Approximate values from a learned model for materials that may not exist (not calculations):

crystal; symmetry; case; method; remark; result
(011)-oriented orthorhombic ZnGaON surface; Pmc2₁, #26; -; ML-r2SCAN+rVV10; -; ionization potential (IP) 5.86 eV
orthorhombic Ca₅CdO₆; Pbam, #55; -; ML-r2SCANh; without LO-TO splitting; ω_max(Γ) 507 cm⁻¹
YSn; Cmcm; neutral Y vacancy, Y-rich; ML-r²SCAN; -; defect formation enthalpy ΔHf 2.74 eV
tetragonal Ru₂Ni₃Ag₇Al₄Ge₂; P4/mmm, #123; -; ML-r²SCAN; -; heat of formation -0.25 eV per atom